FeSe6Si2Zn (C2/c) | ML-r2SCAN+U | highest zone-center longitudinal optical phonon frequency 478 cm⁻¹
BiLaSe3 (R3m) | ML-r2SCAN+rVV10 | highest zone-center longitudinal optical phonon frequency 200 cm⁻¹
Br4CdNa2 (Pnna) | ML-r2SCAN+rVV10 | highest zone-center longitudinal optical phonon frequency 211 cm⁻¹
BiF18GdIn2Rh2 (R-3) | ML-r²SCAN | highest zone-center longitudinal optical phonon frequency 610 cm⁻¹
Zn4Si2O7F2 (P21/c) | ML-r²SCAN | highest zone-center longitudinal optical phonon frequency 1072 cm⁻¹
AsMgSbSr2 (Cmc2_1) | ML-r2SCAN+rVV10 | highest zone-center longitudinal optical phonon frequency 281 cm⁻¹
C10H18Al2N2O12 (C2) | ML-r2SCAN+rVV10 | highest zone-center longitudinal optical phonon frequency 3529 cm⁻¹
Cd4In2O7 (P6_3/mmc) | ML-r²SCAN | highest zone-center longitudinal optical phonon frequency 602 cm⁻¹